Surrogate-model predictions

{"formula": "rhombohedral KSmS2 (0001)/rhombohedral Ga2O3 (0001) interface", "xc": "ML-estimated r2SCAN+rVV10", "work of separation per unit area [J m-2]": 0.6}
{"formula": "P63/mmc Re(10-10) on Pbcn Mo2C(010)", "xc": "ML-estimated r2SCAN+rVV10", "work of separation per unit area [J m-2]": 5.2}
{"formula": "P63/mmc Mg(10-11) on Fm-3m Li2Se(111)", "xc": "ML-estimated r2SCAN+rVV10", "remark": "this method failed a lab check: work of separation", "work of separation per unit area [J m-2]": 0.3}
{"formula": "Pnma SrZrO3(001) on R-3m NaLuS2(10-14)", "xc": "ML-estimated r2SCAN+rVV10", "work of separation per unit area [J m-2]": 0.8}
{"formula": "tetragonal NbIr (101)/hexagonal BaAg5 (11-21) interface", "xc": "ML-estimated r2SCAN+rVV10", "work of separation per unit area [J m-2]": 2.3}
{"formula": "C2/m Pt3Si(11-1) on R-3m PtCoO2(01-12)", "xc": "ML-estimated r2SCAN+rVV10", "work of separation per unit area [J m-2]": 2.2}
{"formula": "hexagonal YB2 (10-11)/tetragonal RbAlF4 (001) interface", "xc": "ML-estimated r2SCAN+rVV10", "remark": "this method failed a lab check: work of separation", "work of separation per unit area [J m-2]": 0.2}
{"formula": "P63/mmc Pm(0001) on F-43m Li2AgSb(110)", "xc": "ML-estimated r2SCAN+rVV10", "remark": "this method failed a lab check: work of separation", "work of separation per unit area [J m-2]": 1.7}
{"formula": "orthorhombic Pt3Ge2 (100)/cubic TbHg (110) interface", "xc": "ML-estimated r2SCAN+rVV10", "work of separation per unit area [J m-2]": 3.2}
{"formula": "cubic BaSnO3 (100)/rhombohedral KErS2 (10-14) interface", "xc": "ML-estimated r2SCAN+rVV10", "work of separation per unit area [J m-2]": 1.7}
{"formula": "cubic MgPd (110)/orthorhombic CaBr2 (010) interface", "xc": "ML-estimated r2SCAN+rVV10", "remark": "this method failed a lab check: work of separation", "work of separation per unit area [J m-2]": 0.5}
{"formula": "Pm-3m TaIr3(100) on I4/mcm SrS2(112)", "xc": "ML-estimated r2SCAN+rVV10", "remark": "this method failed a lab check: work of separation", "work of separation per unit area [J m-2]": 2.5}